Surrogate-model predictions

beta-Ga2O3 [C2/m], Al on Ga's site next to Mo on Ga's site by ML-HSE06 hybrid DFT (remark: shallow levels aren't counted) => transition level ε(+/2+) measured down from the CBM 2.14 eV
hexagonal La₂O₃, La vacancy defect paired with Li in an interstitial position (Vac_La–Liᵢ) by surrogate HSE06 hybrid DFT (remark: shallow levels aren't counted) => transition level ε(0/+) measured down from the CBM 4.51 eV
Ru, migration of the Lu_Ru–Vac_Ru pair by ML-estimated r2SCAN meta-GGA => migration barrier 2.61 eV
GaN [P63mc], Cr migration by the interstitial mechanism, wurtzite, charge 0 by surrogate r2SCAN meta-GGA => migration barrier 1.65 eV
Si, substitutional F paired with substitutional Ge (F_Si–Ge_Si) by ML-predicted HSE06 hybrid DFT (remark: shallow levels aren't counted) => transition level ε(+/2+) measured from the VBM 0.25 eV
ZnSe, Br atom occupying a Se lattice site paired with a Se vacancy defect (Br_Se–Vac_Se) by ML-HSE06 hybrid DFT (remark: shallow levels aren't counted) => transition level ε(+/3+) measured down from the CBM 1.41 eV
C [Fd-3m], B on C's site next to Te on C's site by surrogate HSE06 hybrid DFT => binding energy (neutral defects, positive means attraction) 5.16 eV
β-Si₃N₄, C atom occupying a N lattice site paired with Cr in an interstitial position (C_N–Crᵢ) by ML-predicted HSE06 hybrid DFT (remark: shallow levels aren't counted) => transition level ε(+/2+) measured down from the CBM 4.62 eV
zincblende BN, Cr hopping between interstitial positions, net charge 0 by estimated r2SCAN meta-GGA => migration barrier 2.08 eV
HfSiO₄ [I4₁/amd], Ag atom occupying a Hf lattice site paired with a F atom occupying an O lattice site (Ag_Hf–F_O) by ML-estimated HSE06 hybrid DFT => binding energy ((Ag_Hf–F_O)⁺ from Ag_Hf⁰ + F_O⁺, positive means attraction) 0.74 eV
zinc-blende GaAs [F-43m], F on As's site next to O on As's site by ML-HSE06 hybrid DFT => binding energy ((F_As–O_As)⁻ from F_As⁰ + O_As⁻, positive means attraction) 0.91 eV
α-Al2O3 [R-3c], vacancy of O next to interstitial Cr by ML-predicted HSE06 hybrid DFT => binding energy ((Vac_O–Crᵢ)²⁺ from Vac_O⁺ + Crᵢ⁺, positive means attraction) 1.41 eV
cubic Y₂O₃, Hf atom occupying an Y lattice site paired with a Li atom occupying an Y lattice site (Hf_Y–Li_Y) by surrogate HSE06 hybrid DFT => binding energy ((Hf_Y–Li_Y)⁺ from Hf_Y⁺ + Li_Y⁰, positive means attraction) 0.32 eV
rhombohedral LaAlO₃, As atom occupying an Al lattice site paired with a Ca atom occupying a La lattice site (As_Al–Ca_La) by ML-HSE06 hybrid DFT (remark: shallow levels aren't counted) => transition level ε(-/+) measured from the VBM 3.53 eV
baddeleyite-type HfO₂, Ag atom occupying a Hf lattice site paired with a P atom occupying a Hf lattice site (Ag_Hf–P_Hf) by estimated HSE06 hybrid DFT => binding energy ((Ag_Hf–P_Hf)⁻ from Ag_Hf²⁻ + P_Hf⁺, positive means attraction) 1.25 eV
4H-SiC, Te atom occupying a C lattice site paired with a Te atom occupying a C lattice site (Te_C–Te_C) by surrogate HSE06 hybrid DFT => binding energy ((Te_C–Te_C)⁰ from Te_C⁰ + Te_C⁰, positive means attraction) 0.11 eV